Task: estimate the ML-DFT-r2SCAN result for Y3NiSe2In2Sn (P4/mmm).
Answer: C13 48 GPa

Q: What does ML-DFT-r2SCAN give for GaB5Te4RuW3 (P-3m1, no. 164)?
A: The C13 is 22 GPa.

Q: What does ML-DFT-r2SCAN give for SrScAl2 (P4/mmm)?
A: The C13 is 42 GPa.

Q: What does ML-DFT-r2SCAN give for Sr3Rb2Ge4O12 (P-1, no. 2)?
A: The C13 is 36 GPa.

Task: estimate the ML-DFT-r2SCAN result for Sc12Zr5Lu5Sb2 (Fddd, no. 70).
Answer: C13 41 GPa

Task: estimate the ML-DFT-r2SCAN result for Mg3La2Sr (P4/mmm, no. 123).
Answer: C13 24 GPa

Task: estimate the ML-DFT-r2SCAN result for TiZr2S2 (C2/m, no. 12).
Answer: C13 83 GPa

Task: estimate the ML-DFT-r2SCAN result for Rh9Ta2Ir (P4/mmm, no. 123).
Answer: C13 211 GPa

Task: estimate the ML-DFT-r2SCAN result for Mg3Na4Ge2P6 (C2/m, no. 12).
Answer: C13 22 GPa

Q: What does ML-DFT-r2SCAN give for Sn3Ru2CoCa3 (P-62m, no. 189)?
A: The C13 is 56 GPa.

Task: estimate the ML-DFT-r2SCAN result for sodium triniobate (C2/c, no. 15).
Answer: C13 75 GPa

Task: estimate the ML-DFT-r2SCAN result for Ag3Hg3RhF12 (Fmmm).
Answer: C13 54 GPa

Q: What does ML-DFT-r2SCAN give for LaAg(SeO4)2 (P-3m1)?
A: The C13 is 38 GPa.

Q: What does ML-DFT-r2SCAN give for Sc2Ge (P-62m)?
A: The C13 is 56 GPa.

Task: estimate the ML-DFT-r2SCAN result for Pt3Ir3Ga2Ca4 (P-42m, no. 111).
Answer: C13 86 GPa

Task: estimate the ML-DFT-r2SCAN result for MgCuTi (P63/mmc, no. 194).
Answer: C13 44 GPa